Output of a DFT surrogate for known or invented materials (not first-principles results)

Calculations on cubic Al₃Se₄ [P-43m] with ML-r2SCAN yield a minimum unscreened plasma energy over polarizations of 2.98 eV.